Estimates, from a fitted model

Table. ML-estimated effective electron mass [m₀].
LiSe: 0.440
Pb0.44Sn0.56Se: 0.076
KSrSb3BeAg4: 0.228
GaAs0.99Bi0.01: 0.051
Zn0.98Cd0.02Se: 0.142
Dy2Te2O: 1.02
Pb0.54Sn0.46Se: 0.067
RbBeSb (P4/nmm, tetragonal): 0.393